Within ML-r2SCAN, amorphous B36Zr36Cu18Mo10 (remark: a learned potential made the glass; the modulus is about 15% above a fully relaxed glass's) is found to have a modulus of elasticity of 149 GPa.

Within ML-r2SCAN+rVV10, C3H12N12O2 (P-1) is found to have a bulk elastic modulus of 19 GPa.

Within ML-r2SCAN+rVV10, the Y5In8Co3Hg3 (121) surface (P4/m) is found to have a surface energy γ of 1.2 J/m².

Within ML-r2SCAN+rVV10, amorphous Hf0.32Ge0.3Se0.38 (remark: a learned potential made the glass) is found to have a gravimetric density of 8.4 g/cm3.